Rough figures, taken from calculations and perturbed at random.

Approximate r²SCAN+rVV10 with HSE06 band edges | MoP(10$\bar{1}$0) [P$\bar{6}$m2] on a BaTiO$_3$(11$\bar{2}$0) [R3m] substrate (remark: this method failed a lab check: a barrier's change between two metals on one substrate) | p-type barrier height | 3.14 eV
For the p-type barrier height of the Cu/AlN(10$\bar{1}$0) metal-semiconductor junction (remark: this method failed its lab check), approximate r²SCAN with HSE06 band edges yields 2.6 eV.
The short answer is that the approximate r²SCAN+rVV10 with HSE06 band edges p-type barrier height for monolayer PtSe2 on Ti(10-11) (remark: the sheet didn't stay whole; this method failed a lab check: a barrier's change between two contacts, against spectra) is about 0.26 eV.
Going by approximate r²SCAN with HSE06 band edges, the p-type barrier height for the MoIr$_3$/In$_2$AsP(110) metal-semiconductor junction (remark: this method failed its lab check) should be 0.9 eV.
Property: hole barrier height; system: GaN covered by amorphous Al$_{0.6}$Be$_{0.4}$O$_{1.3}$ (remark: a learned potential made the glass); approximate r²SCAN with hybrid band edges value: about 1.43 eV.
We report the approximate r²SCAN with HSE06 band edges p-type barrier height for the CoAl/c-BN(110) metal-semiconductor junction (remark: this method failed its lab check) as about 3.36 eV.
Within the approximate r²SCAN with HSE06 band edges approximation, the p-type barrier height for the Ru$_2$Si/Si(001) metal-semiconductor junction, with P segregation (remark: this method failed its lab check) takes the value 1.1 eV.
The approximate r²SCAN with HSE06 band edges number for the p-type barrier height of the ZrOs$_2$/GaN(10$\bar{1}$0) metal-semiconductor junction (remark: this method failed its lab check) is about 2.08 eV.
Approximate r²SCAN with HSE06 band edges predicts the p-type barrier height for the Nb$_3$Rh/GaP(110) metal-semiconductor junction (remark: this method failed its lab check) to be about 0.76 eV.
Evaluating the p-type barrier height for TaB on β-Ga2O3(010) (remark: this method failed its lab check) with approximate r²SCAN with HSE06 band edges gives 3.85 eV.
In approximate r²SCAN with HSE06 band edges, the p-type barrier height associated with HfSi2 on InP(110) (remark: this method failed a lab check: a barrier's change between two contacts on one III–V crystal; this method failed a lab check: a barrier's change between two nitrides or other such compounds on Si or Ge) is about 1.15 eV.
For reference, the approximate r²SCAN with HSE06 band edges p-type barrier height for Cu on InAlP2(110) (remark: this method failed a lab check: a barrier's change between two contacts on one III–V crystal; this method failed a lab check: a barrier's change between two nitrides or other such compounds on Si or Ge) is about 1.4 eV.
For HoS(100) [Fm$\bar{3}$m] on an Ag$_5$SbS$_4$(010) [Cmc2$_1$] substrate (remark: this method failed a lab check: a barrier's change between two metals on one substrate; 4f levels left out), the approximate r²SCAN+rVV10 with HSE06 band edges p-type barrier height is 1.3 eV.
